Tl3TaPo2S2 in Fmm2 by ML-r2SCAN+rVV10 -> estimated band gap Eg 0.69 eV
TmFe2O4Cl in P4/mmm, (102) surface, from the bulk band edges by ML-HSE06 (remark: 4f levels left out) -> ionisation energy 7.17 eV
amorphous La56Sr44 oxide by ML-r2SCAN (remark: a learned potential made the glass) -> static relative permittivity 19.7
Nb2BiO6 in No. 62, v_O^× center, oxygen chemical potential at its upper limit by ML-r2SCAN -> E_f 4.14 eV
WTaO4 in No. 60, (001) facet by ML-RPBE -> H adsorption energy (RPBE) -0.10 eV
Ta2NaRbO6 in No. 225, (111) facet by ML-r2SCAN+rVV10 -> ionisation energy 5.01 eV
Hf2Cd in I4/mmm by ML-r2SCAN -> ΔHf -0.09 eV per atom
Ga0.1875In0.8125As/Ga0.125Al0.875Sb heterostructure on InP(001) by ML-HSE06 + spin-orbit coupling (remark: this method failed a lab check) -> conduction band offset of Al0.875Ga0.125Sb with respect to In0.8125Ga0.1875As 1.00 eV
barium magnesium tungstate in No. 1 by ML-r2SCANh -> static relative permittivity 20.9
Cu2Mg2Hf8Nd4O25 in No. 63 by ML-r2SCAN -> hole effective mass mh* 7.5 mₑ
amorphous Ga27Te73 by ML-r2SCAN+D3 (remark: a learned potential made the glass) -> estimated electronic gap not counting tail states 1.03 eV
Mg2SrLi2Si2 in No. 166, (10-11) facet by ML-r2SCAN -> work function φ 2.61 eV
glassy Si–Sc–O (30.5 at.% Si, 3.4 at.% Sc and 66.1 at.% O) by ML-r2SCAN (remark: a learned potential made the glass) -> per-atom formation energy -2.97 eV per atom
PdNi2Cu14Al7 in No. 160 by ML-r2SCAN -> Drude plasma energy ħΩ_p 5.78 eV
Ta3YO9 in No. 1 by ML-r2SCAN, quasi-harmonic to first order -> average linear CTE at 300 K (r2SCAN) 5.4 10⁻⁶/K
cubic hafnium molybdate in No. 198, Cu_i center by ML-HSE06 (remark: further charges may be stable) -> ε(−/0) − Ev 4.52 eV
amorphous Ge12Se88 by ML-r2SCAN+D3 (remark: a learned potential made the glass) -> estimated electronic gap not counting tail states 1.71 eV
Ra2SrFe2TiO8 in P4/mmm by ML-r2SCAN+U -> B0 142 GPa
Th5CN4 in I4/m by ML-r2SCAN -> B0 176 GPa
SrSi7P10 in No. 1, Si_i center by ML-HSE06 (remark: further charges may be stable) -> ε(0/+) − Ev 1.38 eV
GaIn3Ba2Se6S2 in No. 64, (401) facet, from the bulk band edges by ML-HSE06 -> ionisation energy 6.23 eV
YLa2O4Br in No. 123 by ML-r2SCAN -> ΔHf -3.54 eV per atom
YCsGeCl6 in No. 149 by ML-r2SCAN+rVV10 -> estimated band gap Eg 4.25 eV
GaV2Zr2Si in No. 99 by ML-r2SCAN -> ΔHf -0.62 eV per atom
MoMgLa2O6 in No. 2 by ML-r2SCAN+U -> electron effective mass 4.5 mₑ
Ta2C(0001)/Cr(110) interface by ML-r2SCAN+rVV10 (remark: this method failed a lab check) -> work of separation W_sep 5.08 J m⁻²
V2Zn11O16 in No. 8 by ML-r2SCAN+U -> estimated band gap Eg 1.87 eV
R-3m Sb(0001) on Pm-3m Cu3Au(100) by ML-r2SCAN+rVV10 (remark: this method failed a lab check) -> work of separation W_sep 1.59 J m⁻²
Bi2Ag2Sr in No. 129, (201) facet by ML-r2SCAN+rVV10 -> work function φ 3.90 eV
InAl7N8 in F-43m, neutral N vacancy, N-rich by ML-r2SCAN -> E_f 4.50 eV
CuNi4Mn in No. 216, (111) facet by an ML model of the study of adsorption in HSE06+D4 (starting from r2SCAN's structures) -> H* adsorption energy ΔE_ads (hybrid DFT, HSE06+D4) -0.82 eV
Ca0.7Nd0.3O1.15/4H-SiC insulator-semiconductor interface by ML-r2SCAN with hybrid band edges (remark: a learned potential made the glass; this method failed a lab check; 4f levels left out) -> conduction band offset (CBO, Ca0.7Nd0.3O1.15 minus 4H-SiC) -0.58 eV